Estimates, from a fitted model

# ML-estimated Debye θ [kelvin]; ML-estimated T_m [K]; ML-estimated formation enthalpy [eV/atom]; ML-estimated incompressibility [GPa]
YbAl2Pb, 217 1130 -0.37 59
AlZn$_{2}$PN$_{4}$, 688 1854 -0.93 196
KBInMo2HO9, 339 1142 -2.06 46.1
Sn$_{0.8}$V$_{0.2}$O$_{2}$, 558 1855 -2.05 204
Mo$_{5}$P$_{0.91}$Ga$_{2.09}$, 395 1855 -0.24 221
Cd3FeSb5, 186 777 -0.08 52
K$_{3}$ErBr$_{6}$, 146 968 -2.11 13.9
K$_{2}$RhPb, 137 867 -0.14 20.8
CoI$_{3}$, 122 564 -0.26 14.0
Sn0.02Pb0.98, 104 558 -0.03 41.9
PrPtSi (Pnma), 250 1943 -1.16 133
LuSiBi, 216 1415 -0.58 73
Ba7Be13Ag4, 236 1048 0.08 37.0
BiRhSe, 269 1427 -0.48 117
TaTlSe$_{2}$ (P-6m2), 142 1395 -0.76 53
BaCr$_{2}$P$_{2}$, 350 1725 -0.79 66
MgCPt$_{3}$, 209 1471 -0.32 195
Li0.2Na0.8, 175 371 -0.01 7.5
SrIr2As2, 200 1664 -0.67 85
RbGaBaB4S9, 239 963 -0.99 23.1
Na$_{2}$FeSe$_{2}$O, 236 908 -1.13 31.8
Li2ClBr, 311 804 -1.97 30.1
LuSi$_{2}$Os$_{3}$, 323 2437 -0.54 235
LaSr$_{0.23}$Ba$_{0.77}$NiO$_{4}$, 359 1795 -2.69 121
S$_{5}$P$_{3}$, 219 587 -0.28 13.2
Ta(CoZn)6, 397 1308 -0.16 166
NiSbSeO, 225 1064 -0.73 59
Ir$_{0.58}$Rh$_{0.27}$Br$_{0.09}$Se$_{2}$ (Pa-3), 237 1378 -0.44 105
RuRhTe$_{5}$, 264 1350 -0.39 90
SrCu$_{2}$P$_{2}$, 337 1380 -0.66 80
Ba0.6Sr0.4Ti0.9Zr0.1O3, 435 1864 -3.46 129
Li$_{0.04}$Tl$_{0.96}$Ni$_{2}$Se$_{2}$, 174 1018 -0.31 46.7